formula & symmetry & theory & predicted VBM–CBM gap [eV] \\
\hline
Li$_{2}$CuCCl$_{4}$ & I-4 & ML-DD-r2SCANH with spin-orbit coupling & 4.8 \\